Machine-learning estimates, not calculations

## m-ZrO2, W on Zr's site next to interstitial H
ML-HSE06 results
remark: shallow levels aren't counted
+3/+2 thermodynamic level (from VBM): 2.82 eV

## ZrSiO4 in I41/amd, nearest-neighbor pair of lithium in place of one zirconium atom and substitutional beryllium on the zirconium sublattice
surrogate HSE06 results
remark: shallow levels aren't counted
thermodynamic -4/-5 level above the valence band: 2.7 eV

## α-quartz SiO2, Cu_i interstitial beside a Zn atom occupying a Si site
ML-predicted HSE06 results
remark: shallow levels aren't counted
transition level above valence band (+1/0): 2.25 eV

## zinc-blende InP, complex of Na at a site normally held by In and B occupying one In site at nearest-neighbour separation
ML-predicted HSE06 results
remark: shallow levels aren't counted
ε(0/-1) above the valence band maximum: 0.22 eV

## α-Al2O3 in R-3c, first-neighbour pair formed by one Ge atom in place of a host Al atom and substitutional Sc on the Al site
estimated HSE06 results
remark: shallow levels aren't counted
transition level above valence band (-1/-3): 7.48 eV

## tetragonal SrTiO3 in I4/mcm, nearest-neighbour pair of Y substituting for Sr and Mn on the Ti sublattice
ML-HSE06 results
remark: shallow levels aren't counted
location of ε(+4/+3) above the valence band edge: 0.29 eV

## bulk 2H-MoS2, O on S's site next to Sn on Mo's site
surrogate HSE06 results
remark: shallow levels aren't counted
ε(0/-1) referenced to the valence band edge: 0.2 eV

## diamond, Re_C-Si_C complex
ML-predicted HSE06 results
remark: shallow levels aren't counted
+1/0 ionization level above the VBM: 3.93 eV

## rutile SnO2, Si on Sn's site next to W on Sn's site
surrogate HSE06 results
remark: shallow levels aren't counted
transition level above valence band (+2/+1): 2.39 eV

## HfZrO4 in Pc, nearest-neighbour configuration of Fe on the Zr sublattice and In on the Hf sublattice, an ordered alloy
ML-predicted HSE06 results
remark: shallow levels aren't counted
thermodynamic charge transition level (-1/-2) from the valence band: 1.36 eV

## beta-SiC, Al at a Si site beside an Al atom occupying a Si site
ML-predicted HSE06 results
remark: shallow levels aren't counted
-1/-2 charge-state transition energy above the VBM: 0.88 eV

## hexagonal La2O3 in P-3m1, La vacancy as a nearest neighbour of an extra Mn atom between lattice sites
ML-estimated HSE06 results
remark: shallow levels aren't counted
+1/0 level relative to the VBM: 2.13 eV

## anatase TiO2 in I41/amd, nearest-neighbor pair of I substituting for O and As on the O site
estimated HSE06 results
remark: shallow levels aren't counted
+8/+6 level relative to the VBM: 1.42 eV

## β-Ga2O3, Li at an interstitial site and a single O atom replacing Ga side by side
surrogate HSE06 results
remark: shallow levels aren't counted
ε(0/-1) referenced to the valence band edge: 3.31 eV

## 2H-WS2 in P63/mmc, Nb_W-Si_S complex
ML-predicted HSE06 results
remark: shallow levels aren't counted
0/-1 ionization level above the VBM: 0.33 eV

## beta-Si3N4, zinc replacing a silicon atom beside silicon on the nitrogen site
estimated HSE06 results
remark: shallow levels aren't counted
location of ε(+2/+1) above the valence band edge: 1.48 eV